Estimates, from a fitted model

Columns: ML-estimated formation enthalpy [eV/atom]; ML-estimated indentation hardness [GPa]; ML-estimated volume modulus [GPa]
lithium chlorate | -0.78, 1.6, 27.4
Br₄LiNd | -2.11, 0.73, 25.6
Rb2LaAgCl6 | -2.14, 0.77, 23.1
LiMn₂Sb₄ | -0.28, 2.1, 42.9
HfP₂S₆ | -0.80, 1.6, 14.0
Ge₉Si₄Ti₁₇ | -0.77, 12, 141
Li3Ge4 [P42/mnm] | -0.24, 3.7, 48.9
ordered MnSb₀.₇₅As₀.₂₅ | -0.26, 2.5, 35.0